{"formula": "NbV4As3O20", "sg": "P-1", "xc": "ML-r2SCAN meta-GGA", "electronic dielectric constant": 4.73}
{"formula": "AlTcSi23O47", "sg": "P1", "xc": "ML-HSE06 hybrid DFT", "electronic dielectric constant": 2.37}
{"formula": "SbCO3", "sg": "R3m", "xc": "ML-HSE06, on the structure from r²SCAN", "HSE06 electronic dielectric constant": 3.67}
{"formula": "FrCl (francium chloride)", "sg": "Cmcm", "xc": "ML-r²SCAN and r²SCAN+rVV10", "electronic dielectric constant": 2.66}
{"formula": "Sb3AsO4F12", "sg": "P2_1", "xc": "ML-r²SCAN and r²SCAN+rVV10", "electronic dielectric constant": 2.29}
{"formula": "Na2Ca14Bi7BO6", "sg": "P3m1", "xc": "ML-HSE06 hybrid DFT", "electronic dielectric constant": 7.65}
{"formula": "Y2ScO3(OH)Se", "sg": "R-3m", "xc": "ML-r2SCAN meta-GGA", "electronic dielectric constant": 4.97}
{"formula": "strontium nickel tantalum oxide (SrNi2Ta2O8)", "sg": "R-3", "xc": "ML-HSE06 hybrid DFT", "electronic dielectric constant": 3.77}
{"formula": "Ac5Mg5Ag5P6N4", "sg": "P1", "xc": "ML-r²SCANh", "electronic dielectric constant": 9.5}
{"formula": "NaGaAl2As2Se2", "sg": "P-1", "xc": "ML-r2SCAN meta-GGA", "ε_elec from r2SCAN": 6.55}
{"formula": "tetragonal TmAgTe2", "xc": "ML-r²SCAN and r²SCAN+rVV10", "electronic dielectric constant": 9.9}
{"formula": "Na7CuMn4Te7P", "sg": "Cm", "xc": "ML-r2SCAN meta-GGA", "ε_elec from r2SCAN": 5.83}
{"formula": "Sm4MoS2O15", "sg": "P-1", "xc": "ML-r2SCAN meta-GGA", "ε_elec from r2SCAN": 3.47}
{"formula": "weberite strontium pyroantimonate", "xc": "ML-r2SCAN meta-GGA", "electronic dielectric constant": 3.67}
{"formula": "scandium silver hafnium sulfide (ScAgHfS4)", "sg": "Imma", "xc": "ML-HSE06 hybrid DFT", "electronic dielectric constant": 6.77}
{"formula": "Sr2GeO3", "sg": "P6_3", "xc": "ML-HSE06 hybrid DFT", "electronic dielectric constant": 3.64}